Estimates for ideal, clean interfaces

With estimated r²SCAN+rVV10, we obtain for P-62m CaAgAs(10-10) on R-3m Cs2O(0001) a work of separation of 0.47 J/m^2.
Calculations on P21/c MoO2(010) on Pnma Ni2Ge(100) with estimated r²SCAN+rVV10 yield a work of separation of 1.06 J/m^2.
With estimated r²SCAN+rVV10, we obtain for Pt3Ge(211) on Pd(111) a work of separation of 3.47 J/m^2.
Calculations on Pbcn V2C(111) on Im-3m Ta(100) with estimated r²SCAN+rVV10 yield a work of separation of 4.86 J/m^2.
Calculations on Nb5Si3(101) on Nb2O5(100) with estimated r²SCAN+rVV10 (remark: this method failed a lab check: work of separation) yield a work of separation of 2.45 J/m^2.
Calculations on Au(100) on CdSnAs2(110) with estimated r²SCAN+rVV10 (remark: this method failed a lab check: work of separation) yield a work of separation of 1.53 J/m^2.
With estimated r²SCAN+rVV10, we obtain for ZrN(100) on Re(10-10) a work of separation of 3.21 J/m^2.
With estimated r²SCAN+rVV10, we obtain for Ca4P2O(101) on BeF2(10-10) a work of separation of 1.13 J/m^2.
With estimated r²SCAN+rVV10, we obtain for Sm(0001) on BaAg2(011) a work of separation of 1.43 J/m^2.
Calculations on HoS(100) on Ca(100) with estimated r²SCAN+rVV10 yield a work of separation of 1.31 J/m^2.
Calculations on I4/mmm HfH2(112) on P63/mmc Pt2Si3(0001) with estimated r²SCAN+rVV10 yield a work of separation of 2.56 J/m^2.
Calculations on ZnTe(111)A on rhombohedral Al2O3(0001) with estimated r²SCAN+rVV10 yield a work of separation of 0.51 J/m^2.
With estimated r²SCAN+rVV10, we obtain for CuAu(110) on cubic HfO2(111) (remark: this method failed a lab check: work of separation) a work of separation of 0.87 J/m^2.
Calculations on NiSi(001) on Na2HgO2(001) with estimated r²SCAN+rVV10 (remark: this method failed a lab check: work of separation) yield a work of separation of 2.22 J/m^2.
With estimated r²SCAN+rVV10, we obtain for BaNbO3(100) on DyNiSb(100) (remark: this method failed a lab check: work of separation) a work of separation of 1.86 J/m^2.
With estimated r²SCAN+rVV10, we obtain for Hf3Ge2(110) on Cr2AlC(0001) a work of separation of 4.64 J/m^2.